To the reader: each result here is what a machine-learned model estimates the named functional would give, not a calculation or measurement. Some random noise has been added.

Next is the Hf (0001)/Mo-terminated Mo<sub>3</sub>Si (110) junction incorporating chlorine at a dose of 9.9e14 cm^-2 (remark: this method has passed no lab check, and failed one on pairs that react), where ML-predicted r2SCAN+rVV10 puts the relaxed separation work (lower of the values for leaving the impurity on the film or on the substrate) at 0.81 J/m^2.
The short answer is that the ML-predicted r2SCAN segregation energy (best interface site versus semiconductor bulk, negative values favour pile-up) for an extra sodium atom between lattice sites at the buried interface of amorphous Al<sub>0.6</sub>Hf<sub>0.4</sub>O<sub>1.7</sub>-covered SiGe (100) (remark: an idealized interface; a learned potential made the glass) is -2.8 eV.
System: S on As's site next to interstitial H in zinc-blende GaAs (F-43m); functional: ML-predicted HSE06; binding energy (neutral pair from neutral constituents, > 0 is attractive): about 1.01 eV.
For reference, the ML-predicted r2SCAN relaxed work of separation (impurity left on the energetically preferred surface) for the Co (0001)/Ta<sub>2</sub>O<sub>5</sub> (100) interface with chlorine at 3.7 atoms per nm² (remark: not checked against measurements) is 0.23 J/m^2.
